Within ML-r2SCAN+rVV10 with HSE06 band edges, Pt3Si(110) [C2/m] on a MgF2(100) [P4_2/mnm] substrate (remark: this method failed a lab check) is found to have an electron barrier of 3.48 eV.

Within ML-r2SCAN+rVV10 with HSE06 band edges, Cu2SnTe3(010) [Imm2] on an AlN(11-20) [P6_3mc] substrate (remark: this method failed a lab check) is found to have an electron barrier of 2.94 eV.

Zr3AlN(001) [Cmcm] on a CeO2(110) [Fm-3m] substrate was studied in ML-r2SCAN+rVV10 with HSE06 band edges (remark: this method failed a lab check), where its electron barrier equals 0.67 eV.

Pt2Si(100) [I4/mmm] on an AlSb(110) [F-43m] substrate was studied in ML-r2SCAN+rVV10 with HSE06 band edges (remark: this method failed a lab check), where its electron barrier equals 0.89 eV.

Within ML-r2SCAN+rVV10 with HSE06 band edges, Cmcm ZrSi2(001) on Pm-3m SrTiO3(110) (remark: this method failed a lab check) is found to have an electron barrier of 0.06 eV.

Within ML-r2SCAN+rVV10 with HSE06 band edges, Zr3Te(110) [I-4] on a GaAs(111)B [F-43m] substrate (remark: this method failed a lab check) is found to have an electron barrier of 0.79 eV.

Within ML-r2SCAN+rVV10 with HSE06 band edges, Bi4Se3(0001) [R-3m] on a GaPO4(10-10) [P3_121] substrate (remark: this method failed a lab check) is found to have an electron barrier of 0.84 eV.

P63/mmc Ru(10-10) on Pnma SrCO3(101) was studied in ML-r2SCAN+rVV10 with HSE06 band edges (remark: this method failed a lab check), where its electron barrier equals 2.68 eV.

SiTe2(0001) [P-3m1] on a Sc2Si2O7(010) [C2/m] substrate was studied in ML-r2SCAN+rVV10 with HSE06 band edges (remark: this method failed a lab check), where its electron barrier equals 4.32 eV.

YSi2(001) [I4_1/amd] on a MgTiO3(0001) [R-3] substrate was studied in ML-r2SCAN+rVV10 with HSE06 band edges (remark: this method failed a lab check), where its electron barrier equals 1.52 eV.

Within ML-r2SCAN+rVV10 with HSE06 band edges, P4/nmm ZrS(001) on I4/mmm Sr3Ti2O7(001) (remark: this method failed a lab check) is found to have an electron barrier of 0.89 eV.

YAg(110) [Pm-3m] on an InSe(0001) [P6_3/mmc] substrate was studied in ML-r2SCAN+rVV10 with HSE06 band edges (remark: this method failed a lab check), where its electron barrier equals 0.73 eV.

Within ML-r2SCAN+rVV10 with HSE06 band edges, CoSi2(111) [Fm-3m] on a CuScO2(10-10) [P6_3/mmc] substrate (remark: this method failed a lab check) is found to have an electron barrier of 1.64 eV.

Within ML-r2SCAN+rVV10 with HSE06 band edges, Ru2Si(100) [Pnma] on a SiB3(110) [Imma] substrate (remark: this method failed a lab check) is found to have an electron barrier of 1.00 eV.

Within ML-r2SCAN+rVV10 with HSE06 band edges, SiTe2(01-11) [P-3m1] on a Cu3TaTe4(100) [P-43m] substrate (remark: this method failed a lab check) is found to have an electron barrier of 1.28 eV.

Ti5Te4(110) [I4/m] on a SrS(100) [Fm-3m] substrate was studied in ML-r2SCAN+rVV10 with HSE06 band edges (remark: this method failed a lab check), where its electron barrier equals 0.96 eV.